| compound | functional | remark | Schottky barrier height for electrons [eV] |
|---|---|---|---|
| single-layer PdS2 in contact with Sb (0001) | ML-r2SCAN+rVV10 with HSE06 band edges | this method failed a lab check | 0.47 |
| monolayer MoSi2N4 on Sb(01-12) | ML-r2SCAN+rVV10 with HSE06 band edges | this method failed a lab check | 0.47 |
| single-layer WSSe (S side down) in contact with Ir (111) | ML-r2SCAN+rVV10 with HSE06 band edges | this method failed a lab check | 0.75 |
| single-layer BiOI in contact with graphite | ML-r2SCAN+rVV10 with HSE06 band edges | this method failed a lab check | -0.15 |
| single-layer ZrS3 in contact with Ca2N | ML-r2SCAN+rVV10 with HSE06 band edges | this method failed a lab check | 0.19 |
| single-layer InSe in contact with ZrN (100) | ML-r2SCAN+rVV10 with HSE06 band edges | this method failed a lab check | 0.26 |
| monolayer PtTe2 on TiTe2 | ML-r2SCAN+rVV10 with HSE06 band edges | this method failed a lab check | 0.84 |
| single-layer GeSe in contact with Ta2Se | ML-r2SCAN+rVV10 with HSE06 band edges | this method failed a lab check | 0.68 |
| monolayer SnSe on PdBi2 | ML-r2SCAN+rVV10 with HSE06 band edges | this method failed a lab check | 0.60 |
| single-layer GeS in contact with Zn (10-10) | ML-r2SCAN+rVV10 with HSE06 band edges | this method failed a lab check | 0.94 |
| single-layer PtS2 in contact with Ti (0001) | ML-r2SCAN+rVV10 with HSE06 band edges | this method failed a lab check | 1.95 |
| single-layer WSSe (S side down) in contact with Zr (0001) | ML-r2SCAN+rVV10 with HSE06 band edges | this method failed a lab check | 0.70 |